Surrogate-model predictions

We ran surrogate r²SCAN+rVV10 on the Ti-terminated Ti<sub>3</sub>SiC<sub>2</sub>(0001)/Au(111) interface (remark: this method has passed no lab check, and failed one on pairs that react) and found that its work of separation is 4.58 J/m².
We ran surrogate r²SCAN+rVV10 on hexagonal WN(10-10)/orthorhombic PdF<sub>4</sub>(100) (remark: this method failed a lab check: work of separation) and found that its work of separation is 1.86 J/m².
When orthorhombic Sc<sub>2</sub>S<sub>3</sub>(001)/tetragonal GeO<sub>2</sub>(100) is calculated with surrogate r²SCAN+rVV10, the work of separation is 0.54 J/m².
We ran surrogate r²SCAN+rVV10 on tetragonal TiAl(101)/L12 ScRh<sub>3</sub>(111) and found that its work of separation is 4.93 J/m².
We ran surrogate r²SCAN+rVV10 on P-6m2 WN(0001) on Pm-3m Ni3Si(110) and found that its work of separation is 6.16 J/m².
When trigonal NiTe<sub>2</sub>(0001)/cubic ZnS(110) is calculated with surrogate r²SCAN+rVV10 (remark: this method failed a lab check: work of separation), the work of separation is 0.27 J/m².
When Fm-3m LaMg3(111) on P63/mmc Ti2AlC(0001) is calculated with surrogate r²SCAN+rVV10, the work of separation is 2.59 J/m².
When B2 TiRe(110)/1T'-MoTe<sub>2</sub>(001) is calculated with surrogate r²SCAN+rVV10, the work of separation is 2.18 J/m².
We ran surrogate r²SCAN+rVV10 on tetragonal FePt(001)/monoclinic Ta<sub>6</sub>S(001) and found that its work of separation is 4.84 J/m².
We ran surrogate r²SCAN+rVV10 on tetragonal WB(112)/cubic BaO(100) (remark: this method failed a lab check: work of separation) and found that its work of separation is 1.35 J/m².
When orthorhombic ZnSb(010)/hexagonal LaSeF(10-10) is calculated with surrogate r²SCAN+rVV10, the work of separation is 0.34 J/m².
When P4/mmm TaRu(111) on Fm-3m Pd(100) is calculated with surrogate r²SCAN+rVV10, the work of separation is 4.89 J/m².
When Li(110) on Ta-ended TaN(0001) (tungsten carbide structure) is calculated with surrogate r²SCAN+rVV10 (remark: this method has passed no lab check, and failed one on pairs that react), the work of separation is 2.66 J/m².
When P63/mmc Cd(10-10) on I-42d CuInTe2(103) is calculated with surrogate r²SCAN+rVV10 (remark: this method failed a lab check: work of separation), the work of separation is 0.93 J/m².
We ran surrogate r²SCAN+rVV10 on pyrite-type PdSb<sub>2</sub>(110)/tetragonal Nb<sub>4</sub>O<sub>5</sub>(100) and found that its work of separation is 2.57 J/m².
When the Li<sub>3</sub>PO<sub>4</sub>(110)/Sr(111) interface is calculated with surrogate r²SCAN+rVV10 (remark: this method failed a lab check: a work of adhesion's change between two substrates), the work of separation is 0.42 J/m².